According to ML-r2SCAN, Sr$_{5}$AsS$_{2}$N (Pnma) has an estimated band gap of 1.35 eV.
According to ML-r2SCAN, VAu$_{2}$ on gallium nitride (10-10) has an areal energy density of the interface of 1.17 J m⁻².
At the ML-HSE06 level, the point defect V$_{Ge}$ in GeO$_{2}$ (germanium oxide) (Pca2$_{1}$) (remark: further charges may be stable) shows a (+1/0) CTL above the VBM of 1.87 eV.
At the ML-r2SCAN level, NdY7B24O48 (C2/c) shows an electronic contribution to the dielectric constant from r2SCAN of 2.98.